Machine-learning estimates, not calculations

o-HfO2 (space group Pca21), O_Hf-K_i pair / ML-HSE06 (remark: shallow levels aren't counted) / +2/+1 ionization level above the VBM 1.23 eV
bixbyite Sc2O3, one Sr atom in place of a host Sc atom as a nearest neighbour of interstitial N / ML-estimated HSE06 / complex binding energy, Sr_Sc(-1) + N_i(-2) → Sr_Sc–N_i(-3) -0.22 eV
hexagonal La2O3, As-on-La substitution paired with the F-on-O substitution at nearest-neighbour distance / estimated HSE06 / reaction energy gain for As_La(-4) + F_O(+1) → As_La–F_O(-3) 1.02 eV
HfZrO4 (space group Pc), Al on Hf's site next to interstitial Li, an ordered alloy / surrogate HSE06 (remark: shallow levels aren't counted) / transition level above valence band (0/-1) 5.51 eV
beta-Si3N4, Ca on Si's site next to Hf on Si's site / ML-predicted HSE06 / fixed-charge binding energy (q = -1) 0.33 eV
monoclinic ZrO2 (space group P21/c), Cu interstitial immediately neighbouring Nb substituting for Zr / estimated HSE06 / defect-pair binding energy for Nb_Zr(-1) + Cu_i(+1) → Nb_Zr–Cu_i(0) 0.65 eV
WS2, Mo interstitial, q = 0, bulk 2H / estimated r2SCAN / kinetic barrier to long-range diffusion 1.35 eV
SiC (space group F-43m), migration of interstitial Ta, 3C, charge +2 / ML-estimated r2SCAN / migration barrier 1.98 eV